# Estimates from a network trained on simulations for materials that may not exist (not first-principles results)

[ML-r²SCAN+U+rVV10 and HSE06] RbGaH4P4O14 (P-1): static dielectric constant = 5.55
[ML-r²SCAN+U and PBEsol+U] FeGeF₇ (P4₂/mmc): static dielectric constant = 7.5
[ML-r2SCAN] Lu₈Zr₅O₂₂ (Amm2): static dielectric constant = 16.0
[ML-r2SCAN] Na₂GeAs₂ (Ibam): static dielectric constant = 14.6
[ML-r²SCAN and HSE06] LiY₂AgSe₄ (P2/m): static dielectric constant = 21.2
[ML-HSEsol] La₂AcTa₃O₁₂ (C222): static dielectric constant = 33.9
[ML-HSEsol] HgBa₃Te₄ (C2): static dielectric constant = 14.8
[ML-r²SCAN+U and HSE06] V2NiGe2Sb2O12 (P21/c): static dielectric constant = 12.7
[ML-r²SCAN+U and HSE06] GaCrWO₆ (P4₂nm): static dielectric constant = 21.4
[ML-r²SCAN and r²SCAN+rVV10] BaTbAgO₃ (P1): static dielectric constant = 15.4
[ML-r2SCAN] K₂Zr₂O₄·H₂O (C2/c): static dielectric constant = 12.9
[ML-r²SCAN and r²SCAN+rVV10] K₂PuSbTe₄ (P2/m): static dielectric constant = 22.2
[ML-r2SCAN] Ba₂TiZr₂O₈ (P4bm): static dielectric constant = 30.4
[ML-PBE0] Sc₂Zr₂TaNbO₁₂ (P2): static dielectric constant = 29.7
[ML-r²SCAN and r²SCAN+rVV10] La₈Se₉O₃ (C2/m): static dielectric constant = 19.6
[ML-r²SCAN+U and HSE06] CuMn2(AsO4)2 (P-1): static dielectric constant = 7.9